Surrogate-model predictions

With ML-predicted r2SCAN+rVV10, we obtain for an anti-ThCr2Si2-type Gd₂BiO₂(101)/B2 HoHg(100) stack an ideal work of separation (W_sep) of 2.4 J/m².
Calculations on an orthorhombic TiSi(110)/tetragonal Co₂B(211) stack with ML-predicted r2SCAN+rVV10 yield an ideal work of separation (W_sep) of 3.7 J/m².
Calculations on a tetragonal Mo₃B₂(201)/NaCl-type ThP(100) stack with ML-predicted r2SCAN+rVV10 yield an ideal work of separation (W_sep) of 2.4 J/m².
Calculations on NiAl(110) deposited on YPO₄(100) (zircon structure) with ML-predicted r2SCAN+rVV10 (remark: this method failed a lab check: a work of adhesion's change between two substrates) yield a separation work of 0.7 J/m².
Calculations on a B2 YbIn(100)/tetragonal Hf₃Ge(110) stack with ML-predicted r2SCAN+rVV10 yield an ideal work of separation (W_sep) of 3.2 J/m².
With ML-predicted r2SCAN+rVV10, we obtain for a hexagonal Ta₄AlC₃(0001)/hexagonal CaIn₂P₂(0001) stack (remark: this method failed a lab check: work of separation) an ideal work of separation (W_sep) of 2.7 J/m².
With ML-predicted r2SCAN+rVV10, we obtain for an orthorhombic BaPd(010)/B2 NdCd(100) stack an ideal work of separation (W_sep) of 1.2 J/m².
With ML-predicted r2SCAN+rVV10, we obtain for Pm-3m FeRh(100) on Fd-3m LiZn(111) an ideal work of separation (W_sep) of 2.5 J/m².